Machine-learning estimates, not calculations

Calculations on Be on Al's site next to Fe on Al's site in α-Al2O3 (R-3c) with ML-DFT-HSE06 (remark: shallow levels aren't counted) yield a (-2/-3) defect level above the top of the valence band of 7.97 eV.

Calculations on the (Sc(Mo) + Se(S)) complex in 2H-MoS₂ with ML-estimated DFT-HSE06 yield a complex binding energy for (Sc(Mo)–Se(S))[-1] from Sc(Mo)[-1] + Se(S)[0] (energy released on pairing) of 0.02 eV.

Calculations on Ta on In's site next to a vacancy of Zn in InGaZnO4 (P2/m) (an ordered alloy) with ML-estimated DFT-HSE06 (remark: shallow levels aren't counted) yield a (+2/+1) defect level above the top of the valence band of 0.51 eV.

With ML-estimated DFT-r2SCAN, we obtain for Y migration by the interstitial mechanism in CdTe (F-43m) (zinc-blende, charge +3) a migration barrier of 1.07 eV.